Surrogate-model predictions

monoclinic HfO2 in P21/c, W on Hf's site next to interstitial Cu by ML-estimated DFT-HSE06 => Eb (isolated defects minus complex) for Fermi level in the middle of the gap 0.16 eV
β-Si3N4, lithium–carbon defect pair (Li(Si)–C(N)) by ML-predicted DFT-HSE06 (remark: shallow levels aren't counted) => Ec − ε(+2/+1) 5.04 eV
tetragonal ZrO2 in No. 137, tellurium hopping between interstitial positions, 2+ charge state by ML-estimated DFT-r2SCAN => migration barrier 1.57 eV
anatase TiO2 in No. 141, magnesium–iodine defect pair (Mg(Ti)–I(O)) by ML-DFT-HSE06 (remark: shallow levels aren't counted) => ε(+3/+1) − Ev 1.29 eV
zinc-blende ZnSe in No. 216, migration of the S(Se)–V(Se) pair, 2+ charge state by ML-predicted DFT-r2SCAN => migration barrier 1.47 eV
diamond-cubic C in No. 227, migration of the Hf(C)–V(C) pair, neutral charge state by ML-predicted DFT-r2SCAN => migration barrier 8.98 eV
cuprite Cu2O in No. 224, strontium hopping between interstitial positions, 2+ charge state by ML-estimated DFT-r2SCAN => migration barrier 0.4 eV
3C-SiC in F-43m, Al on Si's site next to As on Si's site by ML-DFT-HSE06 => Eb (isolated defects minus complex) for neutral defects 2.43 eV
zinc-blende SiGe in No. 216, palladium–nitrogen defect pair (Pd(Si)–N(Si)), alloy with ordered site occupancy by estimated DFT-HSE06 => Eb (isolated defects minus complex) for N(Si)^{0} + Pd(Si)^{-1} → (N(Si)–Pd(Si))^{-1} 0.53 eV
HfZrO4 in No. 7, vacancy–tungsten defect pair (V(Zr)–W(Hf)), alloy with ordered site occupancy by ML-predicted DFT-HSE06 => Eb (isolated defects minus complex) for W(Hf)^{+1} + V(Zr)^{-4} → (W(Hf)–V(Zr))^{-3} 1.11 eV
α-quartz SiO2 in P3221, Lu on Si's site next to interstitial vanadium (V, which isn't a vacancy) by ML-predicted DFT-HSE06 => Eb (isolated defects minus complex) for Lu(Si)^{-1} + vanadium(i)^{0} → (Lu(Si)–vanadium(i))^{-1} 0.66 eV
rhombohedral perovskite LaAlO3, zirconium–gallium defect pair (Zr(La)–Ga(O)) by surrogate DFT-HSE06 => Eb (isolated defects minus complex) for Ga(O)^{+1} + Zr(La)^{+1} → (Ga(O)–Zr(La))^{+2} 0.9 eV
diamond cubic Si in Fd-3m, Ag on Si's site next to P on Si's site by ML-estimated DFT-HSE06 => Eb (isolated defects minus complex) for neutral defects 1.51 eV
2H-WS2, interstitial vanadium next to interstitial hydrogen by estimated DFT-HSE06 => Eb (isolated defects minus complex) for Fermi level in the middle of the gap 1.28 eV
diamond-cubic Ge in No. 227, cobalt–selenium defect pair (Co(i)–Se(Ge)) by estimated DFT-HSE06 => Eb (isolated defects minus complex) for Se(Ge)^{+2} + Co(i)^{+1} + e⁻ → (Se(Ge)–Co(i))^{+2} -0.29 eV
corundum (Al2O3), nitrogen–niobium defect pair (N(i)–Nb(Al)) by ML-DFT-HSE06 => Eb (isolated defects minus complex) for Nb(Al)^{+2} + N(i)^{-1} → (Nb(Al)–N(i))^{+1} 2.42 eV